# Values estimated by a neural network for real and hypothetical materials (not calculations)

According to ML-r²SCAN+rVV10, La3Ir3Al (Cmcm) has a B0 of 102 GPa.

According to ML-r²SCAN with HSE06 band edges, Fe_Zn in Rb2ZnH4 (Pnma) (remark: further charges may be stable) has a transition level ε(0/+1) measured from the VBM of 2.33 eV.

At the ML-r²SCAN+rVV10 with HSE06 band edges level, Cu on Mg's site in Sr2Mg2CuAs3 (P63/mmc) (remark: further charges may be stable) shows a transition level ε(0/+1) measured from the VBM of 0.01 eV.

According to ML-r2SCAN meta-GGA, Y at infinite dilution in face-centered cubic Au has a heat of solution with respect to the pure elemental solute of -2.72 eV.

At the ML-r2SCAN meta-GGA level, Pd16Te7 (I-43m) shows an αV/3 at 300 K of 13.3 ×10⁻⁶ K⁻¹.

According to ML-r²SCAN with HSE06's shift, amorphous 76.3HfO2·20.6WO3·3.1Y2O3 (remark: a learned potential made the glass; this method failed a lab check) has a predicted Tauc optical gap of 4.20 eV.

At the ML-r2SCAN meta-GGA level, Te at infinite dilution in face-centered cubic Rh shows a heat of solution with respect to the pure elemental solute of 0.37 eV.

According to ML-r²SCAN+U, Mg30ZnSrO32 (P4/mmm) has an electron band mass of 0.37 mₑ.

According to ML-r2SCAN meta-GGA, Mo2MnGe (1 1 0) (Fm-3m) has an E_ads of OOH (r2SCAN) of 2.37 eV.

At the ML-HSE06 hybrid DFT level, CaP7 (P21/c) shows a predicted electronic band gap of 1.60 eV.

According to ML-HSE06 on a learned potential's paths, Mg migration by the interstitial mechanism in Mg3N2 (Ia-3) (charge: 2, path: the easiest) has an activation barrier for hopping of 1.55 eV.

At the ML-HSE06 with spin–orbit coupling level, the AlP1−xSbx (x = 0.1875)–InxGa1−xP (x = 0.25) heterointerface on GaAs(110) (remark: this method failed a lab check) shows a CBM of In0.25Ga0.75P relative to AlP0.8125Sb0.1875 of 0.33 eV.